Formula & Symmetry & Theory & Lowest photon energy with direct absorption coefficient α_dir ≥ 10 μm⁻¹ [eV] \\
\hline
Na3TlCl6 & P2_1/c & ML-r2SCAN+rVV10 shifted to the HSE06 gap & 4.05 \\
MnSnV2O8 & C2/c & ML-r2SCAN shifted to the HSE06 gap & 2.86 \\